Pd(111)/rock salt-type ZrN(001) interface by ML-r2SCAN+rVV10 (remark: this method failed a lab check) => W_sep 3.6 J/m2
Rh(111)/Sr-terminated cubic perovskite-type SrMoO3(001) interface by ML-r2SCAN+rVV10 (remark: this method failed a lab check) => W_sep 1.6 J/m2
K(110)/Co-terminated FeSi-type CoSi(111) interface by ML-r2SCAN+rVV10 (remark: this method failed a lab check) => W_sep 1.3 J/m2
Pb(111)/MnP-type PdSi(011) interface by ML-r2SCAN+rVV10 (remark: this method failed a lab check) => W_sep 1.4 J/m2
CuPd(110)/orthorhombic perovskite-type YAlO3(001) interface by ML-r2SCAN+rVV10 (remark: this method failed a lab check) => W_sep 1.5 J/m2
Zr(0001)/orthorhombic perovskite-type CaTiO3(100) interface by ML-r2SCAN+rVV10 (remark: this method failed a lab check) => W_sep 2.4 J/m2
Pt3Sn(111)/FeSi-type RhSi(110) interface by ML-r2SCAN+rVV10 (remark: this method failed a lab check) => W_sep 3.0 J/m2
Bi(0001)/SiO2(101) (α-cristobalite type) interface by ML-r2SCAN+rVV10 (remark: this method failed a lab check) => W_sep 0.2 J/m2
Ir(111) on CoO-ended PtCoO2(01−11) (delafossite structure) by ML-r2SCAN+rVV10 (remark: this method failed a lab check) => W_sep 2.6 J/m2
Ir(111) on Y2O3(110) (bixbyite structure) by ML-r2SCAN+rVV10 (remark: this method failed a lab check) => W_sep 1.5 J/m2
Sb(0001)/rock salt-type NaF(110) interface by ML-r2SCAN+rVV10 (remark: this method failed a lab check) => W_sep 0.2 J/m2
Tl(0001)/rutile-type RuO2(101) interface by ML-r2SCAN+rVV10 (remark: this method failed a lab check) => W_sep 1.2 J/m2
Ce(111) on Si2N2O(010) (sinoite structure) by ML-r2SCAN+rVV10 (remark: this method failed a lab check) => W_sep 2.9 J/m2
Fe(110)/N-terminated TaN(0001) (tungsten carbide type) interface by ML-r2SCAN+rVV10 (remark: this method failed a lab check) => W_sep 5.0 J/m2
Ir(001)/pseudobrookite-type Ta3N5(110) interface by ML-r2SCAN+rVV10 (remark: this method failed a lab check) => W_sep 2.5 J/m2
Al(111)/V-terminated A15-type V3Si(001) interface by ML-r2SCAN+rVV10 (remark: this method failed a lab check) => W_sep 3.3 J/m2
Pt(001)/thortveitite-type Y2Si2O7(111) interface by ML-r2SCAN+rVV10 (remark: this method failed a lab check) => W_sep 1.1 J/m2
NiAl(110)/Ga2O3(100) (β-gallia type) interface by ML-r2SCAN+rVV10 (remark: this method failed a lab check) => W_sep 0.9 J/m2
Al3Sc(111) on Y2SiO5(−111) (X2 oxyorthosilicate structure) by ML-r2SCAN+rVV10 (remark: this method failed a lab check) => W_sep 1.1 J/m2
RuAl(110)/Ti-terminated 211 MAX-type Ti2AlN(0001) interface by ML-r2SCAN+rVV10 (remark: this method failed a lab check) => W_sep 5.3 J/m2
Fe(110)/thortveitite-type Sc2Si2O7(110) interface by ML-r2SCAN+rVV10 (remark: this method failed a lab check) => W_sep 1.2 J/m2
Li(110)/cubic perovskite-type SrVO3(110) interface by ML-r2SCAN+rVV10 (remark: this method failed a lab check) => W_sep 1.9 J/m2
TiN(001)/scheelite-type CaWO4(112) interface by ML-r2SCAN+rVV10 (remark: this method failed a lab check) => W_sep 0.8 J/m2
Au(111)/B-type pentoxide-type Nb2O5(100) interface by ML-r2SCAN+rVV10 (remark: this method failed a lab check) => W_sep 0.6 J/m2